# Neural-network predictions

Q: What does ML-r²SCAN give for hexagonal AlFe2GaLa2Pd2 [P6_3/mmc, no. 194]?
A: The optical reflectivity R at 450 nm is 50.4 %.